Approximate values from a learned model

Compound & Space group & Theory & Result \\
\hline
Ba3 P4 Si2 & #15 & ML-r²SCAN+rVV10 & modulus of rigidity (G) 27.8 GPa \\
Ag1 Ga2 Ge7 Sb2 & #139 & ML-r²SCAN & predicted energy gap 0.00 eV \\